Surrogate-model predictions

{"formula": "monoclinic hafnia", "case": "Nb_Hf-Nb_Hf associate", "xc": "ML-estimated HSE06", "remark": "shallow levels aren't counted", "transition level below conduction band (-1/-2) [eV]": 0.89}